- FrSbF₆ in R-3: ML-r2SCAN meta-GGA electron mass (in the ab plane) 0.76 m_e
- ScCuZn₃ in P2₁/m: ML-r2SCAN meta-GGA absorption of a small sphere in water (400 to 700 nm) 17.5 μm²/μm³
- IRh₃C in Pm-3m: ML-r2SCAN meta-GGA interband ε2 (2 eV) 23.5
- RaWO₄ in I4₁/a: ML-r2SCAN shifted to the HSE06 gap estimated onset above band gap 0.105 eV
- NiPdInGa in Pmmm: ML-r2SCAN meta-GGA transverse sound speed 2.00 km/s
- Na₅ZrI₂Cl₇ in C2/m: ML-r2SCAN+rVV10 shifted to the HSE06 gap birefringence at 589 nm 0.060
- LaY in R-3m: ML-r2SCAN meta-GGA longitudinal sound speed 3.32 km/s
- Y6CuAl5 in Cmmm: ML-r2SCAN meta-GGA width of hyperbolic range 0.000 eV
- CaIn2BiO4F2 in P4/nmm: ML-r2SCAN+rVV10 reflectance (dip in reflectance) 4.3 %
- SSr2Al5 in R32: ML-r2SCAN meta-GGA longitudinal sound speed 5.62 km/s
- La₅CoAl₂ in Pbam: ML-r2SCAN meta-GGA density 5.69 g/cm³
- PdC₁₀Br₂H₁₀Cl₆ in P-1: ML-r2SCAN with spin–orbit coupling r2SCAN gap with the coupling 1.85 eV
- Ba₃ScAl₇In₇Sb₁₇ in Cc: ML-r2SCAN+rVV10 and r2SCAN electron polaron mass 0.332 m_e
- Ta₉In₂GaAg₁₁ in I4/mmm: ML-r2SCAN meta-GGA mean interband ε2 from 800 to 2500 nm 41.0
- Ba6Ni3Rh4N2O18 in C2/m: ML-r2SCAN+U shifted to the HSE06 gap direct absorption at 589 nm 9.8 per μm
- ZrVSb₂AsO₁₂ in R3c: ML-r2SCAN meta-GGA cohesive energy 5.06 eV/atom